A fitted model's guesses (not calculations):

Calculations on Au8Ge in I4/mmm, tetragonal with ML-r²SCAN yield an elastic tensor component C66 of 6.4 GPa.

Calculations on Cs6Mg4CrF18 in P21 with ML-r2SCAN+U yield an elastic tensor component C66 of 19.6 GPa.

Calculations on Hf5AlIn4 in P4/mmm, tetragonal with ML-r²SCAN yield an elastic tensor component C66 of 43.7 GPa.

With ML-r2SCAN+U, we obtain for CeNb2Cr2Mo2O18 in P-1, triclinic an elastic tensor component C66 of 34.2 GPa.

With ML-r²SCAN, we obtain for Dy2Pd3AgAs4 in P-4m2, tetragonal an elastic tensor component C66 of 25.1 GPa.

With ML-r²SCAN, we obtain for Pt4Cu3Ga in I4/mmm an elastic tensor component C66 of 87.2 GPa.

Calculations on In4Ag4TeS6O in Cc, monoclinic with ML-r2SCAN+rVV10 yield an elastic tensor component C66 of 13.1 GPa.

Calculations on Ba2CuGe3 in Fmmm, orthorhombic with ML-r²SCAN yield an elastic tensor component C66 of 33.8 GPa.

Calculations on Zr2IrCu in P4/mmm, tetragonal with ML-r²SCAN yield an elastic tensor component C66 of 44.7 GPa.

With ML-r²SCAN, we obtain for LaBe2Fe8BPC in Cmcm an elastic tensor component C66 of 85.0 GPa.

With ML-r²SCAN, we obtain for LaZn2AlGe in P4/nmm, tetragonal an elastic tensor component C66 of 56.7 GPa.

Calculations on BaGaZnAl2 in Cmme, orthorhombic with ML-r²SCAN yield an elastic tensor component C66 of 42.3 GPa.